Machine-learning estimates, not calculations

## YMg(100) (Pm-3m)/Ga$_{2}$O$_{3}$(10-11) (R-3c)
estimated r2SCAN+rVV10 results
remark: this method failed a lab check: work of separation
work of separation: 3.47 J/m²

## Ni(111) on Si-ended CoSi(111) (FeSi structure)
estimated r2SCAN+rVV10 results
remark: this method has passed no lab check, and failed one on pairs that react
work of separation: 4.24 J/m²

## Cu(111) on Mo-ended SrMoO3(001) (cubic perovskite structure)
estimated r2SCAN+rVV10 results
remark: this method has passed no lab check, and failed one on pairs that react
work of separation: 1.66 J/m²

## Fm-3m HoS(100) on Cmc21 Rb2S3(110)
estimated r2SCAN+rVV10 results
remark: this method failed a lab check: work of separation
work of separation: 0.63 J/m²

## P63/mmc Zr2InN(0001) on Fm-3m ScAs(100)
estimated r2SCAN+rVV10 results
work of separation: 2.81 J/m²

## HfGeTe$_{4}$(010) (Cmc2$_{1}$)/K$_{2}$SiF$_{6}$(110) (Fm-3m)
estimated r2SCAN+rVV10 results
work of separation: 0.16 J/m²

## BN(0001) (P6$_{3}$/mmc)/PrOBr(001) (P4/nmm)
estimated r2SCAN+rVV10 results
work of separation: 0.26 J/m²

## As(0001) (R-3m)/RbTmS$_{2}$(10-14) (R-3m)
estimated r2SCAN+rVV10 results
remark: this method failed a lab check: work of separation
work of separation: 0.34 J/m²

## Fm-3m CoSi2(110) on I4/mcm Zr2Si(101)
estimated r2SCAN+rVV10 results
work of separation: 3.45 J/m²

## Fm-3m Ni(110) on P4132 Ta3Al2C(100)
estimated r2SCAN+rVV10 results
work of separation: 4.58 J/m²

## PdTe$_{2}$(0001) (P-3m1)/RbDyS$_{2}$(0001) (R-3m)
estimated r2SCAN+rVV10 results
remark: this method failed a lab check: work of separation
work of separation: 0.34 J/m²

## P-3m1 PtS2(0001) on P-3m1 Ge2As2Te5(0001)
estimated r2SCAN+rVV10 results
work of separation: 0.31 J/m²